Estimates, from a fitted model

Columns: ML-estimated band gap energy [eV]; ML-estimated Debye temperature [K]; ML-estimated average atomic volume [Å^3]
Ge2N3H: 3.90, 568, 11.26
Ba4Bi4In2S13 (barium bismuth indium sulfide): 1.54, 219, 27.1
Ga0.92Al0.08I3O9: 4.01, 257, 14.55
SrSi3.2C0.8O9: 7.61, 568, 12.67
W0.95Bi0.05O3: 2.65, 369, 13.85
TiInAgO4 (titanium indium silver oxide): 2.81, 346, 12.70
Cs4MnBi2Cl12 (cesium manganese bismuth chloride): 2.95, 158, 31.9
Er4Te4Se3: 0.84, 193, 28.4
Hg2H2W2O9: 3.61, 219, 12.72
NaHoSe2: 3.11, 246, 25.3
SrCuPb2O6 (strontium copper lead oxide): 1.41, 305, 13.74
Sc2NiO4 (scandium nickel oxide): 3.36, 555, 11.28
Cu0.32Bi1.8Sb0.2Se3: 0.66, 162, 27.6
RbNbSn2O7 (rubidium niobium tin oxide): 3.83, 404, 14.85
Ba3Gd2(AsS4)4: 2.57, 223, 25.7
PCuSe3: 1.67, 188, 23.5
NaLi9SnSe7 (sodium lithium tin selenide): 2.57, 274, 20.2
RbSbO2: 2.96, 201, 21.0
K3La0.98Ce0.02P2O8: 7.58, 399, 14.82
Cu2La2O3Se2: 1.58, 281, 16.99
SrMgSiS4: 4.10, 326, 22.9
Sr3S3ClO8: 5.40, 329, 15.79
Ca2Co2N7 (calcium cobalt nitride): 1.64, 405, 13.16
CdSb0.6Se0.35O0.01S0.04: 0.54, 168, 28.3